Predictions of a model fitted to DFT for real and hypothetical materials

At the ML-r2SCAN+rVV10 with HSE06 band edges level, I41/amd Sn(110) on I4/mmm Nd2O2Te(102) (remark: this method failed a lab check; 4f levels left out) shows an n-type Schottky barrier of 1.41 eV.

At the ML-r²SCAN level, amorphous Mo78Ge22 oxynitride with 56% N (remark: a learned potential made the glass) shows an εs of 20.0.

At the ML-r²SCAN level, amorphous SiAlTiOx (Si:Al:Ti = 68:24:8) (remark: a learned potential made the glass) shows an εs of 4.98.

At the ML-r2SCAN+rVV10 level, Sn5BiSe4 (space group C2/m, monoclinic) shows a compression modulus of 53 GPa.

At the ML-r2SCAN+rVV10 level, a face-centered cubic Ag(100)/tetragonal NdOBr(001) stack (remark: this method failed a lab check) shows a work of separation (WoS) of 0.38 J/m2.

According to ML-DD-RSH-CAM, Ge-site Pd in ordered Ge0.125Si0.875 (space group P-43m, cubic) (remark: further charges may be stable) has an acceptor ionization energy (−/0) of 0.71 eV.

At the ML-r2SCAN+U level, YMnInFeTe2O12 (space group C2/c) shows an effective mass of holes of 9.2 m0.

At the ML-r²SCAN level, Sr solute in hcp Co at 750 K shows a grain boundary segregation free energy of -1.85 eV.

According to ML-r2SCAN+rVV10, Re(0001) on ZnF2(100) (rutile structure) (remark: this method failed a lab check) has an interfacial cleavage energy of 0.98 J/m2.

According to ML-r²SCAN, MnRh4Al (space group F-43m) has an electrical resistivity at 300 K of 42.7 μΩ cm.

At the ML-r2SCAN with HSE06 band edges level, ErAu in contact with GaN(0001) (remark: this method failed a lab check; 4f levels left out) shows an n-type Schottky barrier of 1.08 eV.

At the ML-r²SCAN level, a neutral vacancy on the O sublattice in RbLiSeO4 (space group P6_3, hexagonal) (O-rich) shows a formation energy of 1.74 eV.